Machine-learning estimates, not calculations

Fm-3m Ag(100) on Fm-3m Ac(111) | ML-estimated r2SCAN+rVV10 | work of separation 2.01 J/m²
orthorhombic Mo2C(010) on a D03 Fe3Al(111) substrate | ML-estimated r2SCAN+rVV10 | work of separation 5.04 J/m²